Surrogate-model predictions

diamond cubic Si (space group Fd-3m), Ti on Si's site next to interstitial Cu; ML-DFT-HSE06; binding energy (positive if they attract) (Ti_Si(0) + Cu_i(+1) → Ti_Si–Cu_i(+1)) 0.27 eV